Neural-network predictions for possibly hypothetical materials (not first-principles results)

ML-r2SCAN+rVV10 gives RbNa$_{2}$BiCl$_{6}$ (#146) an electron m* (∥ c) of 3 mₑ.